Formula & Space group & System & Functional & Ionization potential [eV] \\
\hline
NaLiZrSe3 & P21/m & (10-1) slab & ML-r2SCAN meta-GGA & 4.6 \\
SrNiCo2O6 & Cmcm & (001) slab & ML-r2SCAN+U & 2.5 \\